| Formula | Symmetry | Case | Theory | VBM depth below vacuum [eV] |
|---|---|---|---|---|
| strontium gallium selenide (SrGa2Se4) | Fddd, #70 | (001) face | ML-DFT-r2SCAN | 4.53 |